{"compound": "Ta₂Eu₂O₇(100)", "space_group": "C2/c, no. 15", "method": "ML-r2SCAN+rVV10", "ionization energy [eV]": 1.95}
{"compound": "Si₉H₁₈N₄O₂", "space_group": "P1̄, no. 2", "method": "ML-r2SCAN+rVV10", "electron effective mass [electron masses]": 2.33}
{"compound": "Ag₅Si₂O₈", "space_group": "P4̄, no. 81", "system": "neutral O vacancy (VO), oxygen chemical potential at its upper limit", "method": "ML-r2SCAN", "formation energy [eV]": 1.22}
{"compound": "Bi₇K₃O₉S₃", "space_group": "P6₃, no. 173", "method": "ML-r2SCAN", "formation energy [eV per atom]": -1.22}
{"compound": "Nd2Ti3Ag5Te5S5", "space_group": "P-1", "method": "ML-r2SCAN", "hole mass [m_e]": 3.05}
{"compound": "ZnAuCr", "space_group": "P6̄m2, no. 187", "method": "ML-r2SCAN", "bulk modulus [GPa]": 118}
{"compound": "CaSc₂O₄(100)/Cu₂HgSiTe₄(103) junction", "method": "ML-r2SCAN+rVV10 with HSE06 band edges", "valence offset (film less substrate) [eV]": -1.87}
{"compound": "PtW–HfO₂ interface", "method": "ML-r2SCAN", "remark": "a learned potential made the glass", "unrelaxed work of separation [J/m²]": 2.36}